Approximate values: calculated results with some random noise added.

For reference, the approximate r2SCAN (VASP, relaxed, k points: 3, spin orbit: False) shift of the electron barrier for the Sb-doped a-Ti0.50Si0.50/Si contact (wide-cell sample 6, dopant on Si site 6 in plane 4, with 4 Si neighbors) is -0.3 eV.
Result for Se for Si in plane 2 (site 1, with 4 Si as neighbours) at a contact of amorphous Pt0.50Si0.50 on Si, sample 1, approximate HSE06 + SOC level, shift of the electron barrier: about -1.02 eV.
Approximate r2SCAN (Ansatz, on VASP's structure, k points: 4) | substitutional Al on Si site 1 (2 Ge and 2 Si neighbors) in layer 3 of the a-Ti0.50(Si,Ge)0.50/Si0.5Ge0.5 interface (sample 3) | shift of the electron barrier | 0.2 eV
Note that the approximate HSE06 + SOC shift of the electron barrier for the Ga-on-Si defect in atomic layer 4 (site 2, next to 4 Si atoms) of the Si/amorphous Co0.50Si0.50 junction, sample 2 is 0.66 eV.
For the P-on-Si defect in atomic layer 3 (site 1, next to 4 Si atoms) of the Si/amorphous Ti0.33Si0.67 junction, sample 4, the approximate r2SCAN (Ansatz, unrelaxed, k points: 4) shift of the electron barrier is about -0.9 eV.
What does approximate r2SCAN (VASP, relaxed) give for the shift of the electron barrier of substitutional Ga on Si site 1 (2 Ge and 2 Si neighbors) in layer 3 of the a-Ti0.50(Si,Ge)0.50/Si0.5Ge0.5 interface (sample 10)? about 0.32 eV.
Approximate r2SCAN (VASP, relaxed, spin orbit: False) | Sb_Ge at the a-Ti0.50(Si,Ge)0.50/Si0.5Ge0.5 contact (plane 5, site 3, 2 Ge + 2 Si neighbours, sample 2) | shift of the electron barrier | -0.7 eV
For the Al-on-Si defect in atomic layer 2 (site 2, next to 4 Si atoms) of the Si/amorphous Ti0.33Si0.67 junction, sample 4, the approximate HSE06 (VASP, unrelaxed, k points: 2) shift of the electron barrier is about 0.64 eV.
We consider the arsenic dopant occupying silicon site 6 (surrounded by 2 Ti, 2 Ge and 1 Si) in the film of an a-Ti0.50(Si,Ge)0.50-on-Si0.5Ge0.5 contact (wide sample 6), for which the approximate r2SCAN (VASP, relaxed) shift of the electron barrier is about 0.00 eV.
For Sn for Si in plane 3 (site 1, with 4 Si as neighbours) at a contact of amorphous Ti0.50Si0.50 on Si, sample 3, we find the approximate r2SCAN (VASP, relaxed, force limit: 0.01, spin orbit: False) shift of the electron barrier to be about -0.04 eV.
[approximate HSE06 + SOC] The shift of the electron barrier for substitutional Sb on Si site 7 (2 Ti and 4 Si neighbours) in plane 2 of the a-Ti0.50Si0.50/Si contact (wide sample 1) is about 0.0 eV.
